Estimates for ideal, clean interfaces

ZnSiN₂(010) covered by Zr(101̄0) was studied in estimated r2SCAN+rVV10 (remark: this method failed a lab check: work of separation), where its interfacial work of separation equals 3.34 J m-2. Within estimated r2SCAN+rVV10, Mo₃Ge(100) covered by Pt₂Si(101) is found to have an interfacial work of separation of 3.69 J m-2. Nb₃Sn(110) covered by Nb₃Au(110) was studied in estimated r2SCAN+rVV10, where its interfacial work of separation equals 5.22 J m-2. Within estimated r2SCAN+rVV10, a Li(110)/YB-terminated YB₂(112̄1) (aluminium diboride structure) stack (remark: this method has passed no lab check, and failed one on pairs that react) is found to have an interfacial work of separation of 1.76 J m-2.